Output of a DFT surrogate:

1. Pd5B [P2_1/c, #14]: ML-r²SCAN reflectance (633 nm) 62.8 %
2. ZrNi5 [F-43m, #216]: ML-r²SCAN reflectance (633 nm) 65.6 %
3. Ca6YIn3S8 [I4/mmm]: ML-r²SCAN reflectance (633 nm) 23.1 %
4. Ti2CSe [P63/mmc]: ML-r²SCAN reflectance (633 nm) 46.8 %
5. Ca2Ni3ZnN4 [P-4m2, #115]: ML-r²SCAN reflectance (633 nm) 40.7 %
6. Zr6Zn6FePd6Au [Pmm2]: ML-r²SCAN reflectance (633 nm) 54.6 %
7. Pd4Cu3Bi2 [C2/m, #12]: ML-r²SCAN reflectance (633 nm) 58.3 %
8. Y4Pd7Bi6 [Im-3m, #229]: ML-r²SCAN reflectance (633 nm) 52.5 %